Calculated results with some random noise added

Calculations on the Zn_Ga-F_N complex in Ga1 N1 with approximate HSE06 yield a binding energy Eb (positive if bound) for neutral defects of 3.01 eV. With approximate HSE06, we obtain for the V_Al-Y_Al complex in Al1 N1 (remark: Y_Al–v_Al can rearrange into a lower defect; v_Al can rearrange into a lower defect) a binding energy Eb (positive if bound) for (Y_Al–V_Al)^{0} from Y_Al^{0} + V_Al^{0} of 0.44 eV. With approximate HSE06, we obtain for the Cu_i-Si_Hf complex in monoclinic HfO2 [P2_1/c] (remark: some electrons of Si_Hf(-2) may be the host's own) a binding energy Eb (positive if bound) for EF at the CBM of 0.73 eV. Calculations on vanadium (V, which isn't a vacancy) on Si's site next to a vacancy of Si in 4H-SiC [P63mc] with approximate HSE06 (remark: vanadium_Si–v_Si can rearrange into a lower defect) yield a (2−/−) charge transition level above the VBM of 2.43 eV. Calculations on Ga on Zr's site next to Nb on Zr's site in monoclinic ZrO2 [P21/c] with approximate HSE06 yield a binding energy Eb (positive if bound) for EF at the CBM of 0.05 eV. Calculations on C on O's site next to Sc on Hf's site in HfZrO4 [Pc] (an ordered alloy) with approximate HSE06 yield a binding energy Eb (positive if bound) for (C_O–Sc_Hf)^{+} from C_O^{2+} + Sc_Hf^{-} of 0.83 eV.